Machine-learning estimates, not calculations

the interface between Zr(0001) and Si-terminated W₅Si₃(110) (W5Si3 type) was studied in ML-r2SCAN+rVV10 (remark: this method has passed no lab check, and failed one on pairs that react), where its interfacial cleavage energy equals 3.7 J/m².
Within ML-r2SCAN+rVV10, NbO(100) on an Y₂Si₂O₇(110) substrate (remark: this method failed a lab check: work of separation) is found to have a work of separation (WoS) of 1.51 J/m².
Within ML-r2SCAN+rVV10, SiO₂(100) [P4₁2₁2] on a RuGe(110) substrate is found to have a work of separation (WoS) of 2.04 J/m².
I4/mcm Ni2B(110) on P42/mnm Ti2N(110) was studied in ML-r2SCAN+rVV10, where its work of separation (WoS) equals 4.97 J/m².
Within ML-r2SCAN+rVV10, ZnO(112̄0) on a Rb₂PtC₂(101̄0) substrate is found to have a work of separation (WoS) of 0.66 J/m².
Within ML-r2SCAN+rVV10, BaCl₂(100) on a CdTe(100) substrate is found to have a work of separation (WoS) of 0.45 J/m².
Within ML-r2SCAN+rVV10, P4/nmm PrOCl(001) on Pm-3m SrTiO3(110) is found to have a work of separation (WoS) of 0.72 J/m².
Within ML-r2SCAN+rVV10, Pm-3m TiRu(110) on Pbca ZnSb(100) (remark: this method failed a lab check: work of separation) is found to have a work of separation (WoS) of 2.46 J/m².
YIr₂(100) on a fcc Co(111) substrate was studied in ML-r2SCAN+rVV10, where its work of separation (WoS) equals 3.6 J/m².
Within ML-r2SCAN+rVV10, the interface between CuPd(110) and MoN(0001) (δ-MoN type) (remark: this method has passed no lab check, and failed one on pairs that react) is found to have an interfacial cleavage energy of 2.64 J/m².
Within ML-r2SCAN+rVV10, TbAs(100) on a Cu₂CdSnTe₄(001) substrate (remark: this method failed a lab check: work of separation) is found to have a work of separation (WoS) of 0.67 J/m².
Within ML-r2SCAN+rVV10, the interface between Ni(111) and BaWO₄(001) (scheelite type) (remark: this method failed a lab check: a work of adhesion's change between two substrates) is found to have an interfacial cleavage energy of 0.74 J/m².
Within ML-r2SCAN+rVV10, Nb₃Se₄(101̄0) on a MgCu₂(100) substrate is found to have a work of separation (WoS) of 1.44 J/m².
Within ML-r2SCAN+rVV10, Nb₅N₆(0001) on a V₂AlC(0001) substrate is found to have a work of separation (WoS) of 2.45 J/m².
Within ML-r2SCAN+rVV10, Ni₃C(011̄2) on a BeS(110) substrate (remark: this method failed a lab check: work of separation) is found to have a work of separation (WoS) of 1.59 J/m².
Nb₃Sn(100) on a NiS(112̄0) substrate was studied in ML-r2SCAN+rVV10, where its work of separation (WoS) equals 3.53 J/m².
Within ML-r2SCAN+rVV10, MgCu₂(100) on a ZrTe₂(0001) substrate is found to have a work of separation (WoS) of 1.07 J/m².
Ni₃C(011̄2) on a Mo₅Si₃(110) substrate was studied in ML-r2SCAN+rVV10, where its work of separation (WoS) equals 4.78 J/m².
Hf₂N₂S(0001) on a PtF₄(010) substrate was studied in ML-r2SCAN+rVV10, where its work of separation (WoS) equals 1.33 J/m².
Pd₇Se₄(110) on a K₃Bi(101̄0) substrate was studied in ML-r2SCAN+rVV10 (remark: this method failed a lab check: work of separation), where its work of separation (WoS) equals 1.09 J/m².
ScSi(111) on a MgI₂(0001) substrate was studied in ML-r2SCAN+rVV10 (remark: this method failed a lab check: work of separation), where its work of separation (WoS) equals 0.26 J/m².
Nb₃Au(110) on an InTe(100) substrate was studied in ML-r2SCAN+rVV10, where its work of separation (WoS) equals 2.37 J/m².
triclinic HfZrO₄(001) [baddeleyite (001)] on a Sm₂O₂Te(101) substrate was studied in ML-r2SCAN+rVV10, where its work of separation (WoS) equals 1.62 J/m².
TaSe₃(001) on a BiGaO₃(010) substrate was studied in ML-r2SCAN+rVV10 (remark: this method failed a lab check: work of separation), where its work of separation (WoS) equals 0.32 J/m².
TiGa₃(112) on a TiO₂(112) [I4₁/amd] substrate was studied in ML-r2SCAN+rVV10 (remark: this method failed a lab check: work of separation), where its work of separation (WoS) equals 1.2 J/m².
Co₂AlSi₂(112̄0) on a HfB₂(0001) substrate was studied in ML-r2SCAN+rVV10, where its work of separation (WoS) equals 4.68 J/m².
Within ML-r2SCAN+rVV10, HfSi(001) on a Sr₂Sn(100) substrate (remark: this method failed a lab check: work of separation) is found to have a work of separation (WoS) of 1.19 J/m².
Within ML-r2SCAN+rVV10, AuSn₄(110) on a ScPO₄(110) substrate (remark: this method failed a lab check: work of separation) is found to have a work of separation (WoS) of 0.33 J/m².
InBi(001) on a MgB₂(101̄1) substrate was studied in ML-r2SCAN+rVV10, where its work of separation (WoS) equals 0.81 J/m².
Within ML-r2SCAN+rVV10, C2/m Ni3Sn4(20-1) on P63/mmc Mg(10-10) is found to have a work of separation (WoS) of 1.79 J/m².
Within ML-r2SCAN+rVV10, K₃Sb(0001) on a Pr₂O₂Se(0001) substrate is found to have a work of separation (WoS) of 0.31 J/m².
Within ML-r2SCAN+rVV10, CoGe(110) on a MgSe(100) substrate (remark: this method failed a lab check: work of separation) is found to have a work of separation (WoS) of 1.01 J/m².